Estimated by a model fitted to DFT

monoclinic hafnium dioxide, As-Ca pair (As_Hf–Ca_Hf) / ML-HSE06 / pairing energy (As_Hf′′′ + Ca_Hf′′ → (As_Hf–Ca_Hf)′′′′′, positive means attraction) -0.94 eV